# Learned estimates of DFT results for real and hypothetical materials (not first-principles results)

Formula & Theory & Remark & Electron Schottky barrier [eV] \\
\hline
Hf5Si3 on Si(110), with segregated Sn & ML-r2SCAN with HSE06 band edges & this method failed a lab check & 0.38 \\
Nb2AlC on AlN(10-10) & ML-r2SCAN with HSE06 band edges & this method failed a lab check & 2.62 \\
NiP3/c-BN(001) stack & ML-r2SCAN with HSE06 band edges & this method failed a lab check & 3.07 \\
Zr3Cu4Si2/Si(111) stack & ML-r2SCAN with HSE06 band edges & this method failed a lab check & 0.27 \\
TaSi2/Ge(111) stack & ML-r2SCAN with HSE06 band edges & this method failed a lab check & 0.61 \\
Hf2Au/GaP(110) stack & ML-r2SCAN with HSE06 band edges & this method failed a lab check & 1.04 \\
W2B/β-Ga2O3(010) stack & ML-r2SCAN with HSE06 band edges & this method failed a lab check & 0.43 \\
CuAl2 on ZnO(000-1) & ML-r2SCAN with HSE06 band edges & this method failed a lab check & -0.21 \\